Estimates, from a fitted model

Rb$_{0.15}$K$_{0.85}$Cl features an ML-estimated elastic stiffness constant C44 of 6.5 gigapascals.
Here, Sr6YTe3HO4 has an ML-estimated C44 of 59 GPa.